A fitted model's guesses

With ML-r²SCAN, we obtain for the MgPSbSn(10-12) surface [P3, #143] an ionisation energy of 4.82 eV. With ML-r²SCAN, we obtain for LaLuO6Te [P-31c, #163] an ion-clamped dielectric constant (r²SCAN) of 3.70. Calculations on Li in Cu at 750 K with ML-r²SCAN yield a free energy change per solute atom on segregation from the bulk to grain boundaries of -0.23 eV. With ML-r2SCAN and r2SCAN+rVV10, we obtain for KHSeO4 [P21/c] a low-frequency dielectric constant of 5.22.